These calculated values have been blurred a little, so none is exact

Within approximate HSE06, the Li_Ga-V_O pair in β-Ga2O3 (C2/m) is found to have a charge-conserving binding energy for Li_Ga(-1) + v_O(+2) → Li_Ga–v_O(+1) of 1.79 eV.
Within approximate HSE06, a complex of phosphorus at a silicon site and the carbon vacancy in zinc-blende SiC is found to have an energy lowering upon pairing, P_Si(+1) + v_C(0) → P_Si–v_C(+1) of 1.16 eV.
The nearest-neighbour pair of C occupying one N site and the Mg-on-Al substitution in 2H-AlN was studied in approximate HSE06, where its 0/-1 thermodynamic level (from VBM) equals 1.12 eV.
C on the O site paired with C on the O site in alpha-Al2O3 (R-3c) was studied in approximate HSE06 (remark: C_O–C_O(-4) may not be converged; a level of C_O–C_O may be missing), where its (-2/-4) level measured from the valence band maximum equals 6.22 eV.
The C_O-N_O pair in polar orthorhombic HfO2 (Pca21) was studied in approximate HSE06, where its -1/-3 level relative to the VBM equals 3.42 eV.
The nearest-neighbour pair of In on the Ga sublattice and one F atom in place of a host N atom in wurtzite GaN was studied in approximate HSE06, where its thermodynamic +2/0 level above the valence band equals 2.65 eV.
Be on the B site next to a H atom at an interstitial site in hexagonal BN was studied in approximate HSE06, where its pair binding energy at total charge 0 equals 1.85 eV.
Within approximate HSE06, As on Si's site next to interstitial N in c-Si is found to have a binding energy of the complex formed via As_Si(+1) + N_i(+1) → As_Si–N_i(+2) of -0.13 eV.
Within approximate r2SCAN, interstitially diffusing K in the +1 charge state in Sc2O3 (bixbyite) is found to have an activation energy for migration (in all three dimensions) of 2 eV.
Ga on Mg's site next to a vacancy of Mg in rock-salt MgO was studied in approximate HSE06, where its ε(0/-1) − E_V equals 0.6 eV.
The Al_Sn-Ta_Sn pair in rutile SnO2 was studied in approximate HSE06, where its binding energy (positive if they attract) (between neutral defects) equals 2.54 eV.